amorphous SiO2/HfO2 with an oxide layer of 75% Sr and 25% Ba by ML-r2SCAN (remark: a learned potential made the glass; this method failed a lab check; the HfO2 is largely crystalline) → ΔVt -1.231 V